Crystal & Space group & Functional & Result \\
\hline
MnBiSe$_2$Br & Pnma, no. 62 & ML-r2SCAN+rVV10 shifted to the HSE06 gap & index of refraction for c-polarized light (589 nm) 3.34 \\
Cs$_3$TlNp$_2$Te$_6$ & C2/m, no. 12 & ML-r2SCAN+rVV10 & magnetisation μ$_{0M}$ 0.017 T \\
cobalt ludwigite (Co$_3$O$_2$(BO$_3$)) & - & ML-r2SCAN+U & mean atomic volume 9.10 Å3/atom \\
Co$_8$GePt$_7$ & P-62m, no. 189 & ML-DFT (r2SCAN) & bulk modulus of elasticity 221 GPa \\
FeCuGaAu & F-43m & ML-DFT (r2SCAN) & DOS at the Fermi level 0.392 per eV per atom \\
PbSe(110)/Sb$_2$Te$_3$(0001), lattice match 2 & - & ML-r2SCAN+rVV10 with HSE06 band edges & conduction band step from Sb$_2$Te$_3$ to PbSe 0.29 eV \\
SrPt$_2$Al$_2$ & P4/nmm, no. 129 & ML-DFT (r2SCAN) & mean atomic volume 19.7 Å3/atom \\
K$_2$La$_6$ThNiSn$_2$S$_{17}$ & P-1, no. 2 & ML-DFT (r2SCAN) & volume dependence of the magnetic moment, ∂ln m/∂ln V 0.02 \\